crystal	space group	method	remark	result
La₃MnO₆	Cmc2₁	ML-DFT-HSE06	-	ε_inf 4.15
K₃Nb₂AsSe₁₁	Cc	ML-r2SCAN+rVV10	-	estimated electronic band gap 1.34 eV
Au (111) on Mo-terminated Mo₂B (001)	-	ML-r2SCAN+rVV10	this method failed a lab check	ideal work of separation 3.84 J/m^2
K (110) on YF₃ (010)	-	ML-r2SCAN+rVV10	this method failed a lab check	ideal work of separation 0.24 J/m^2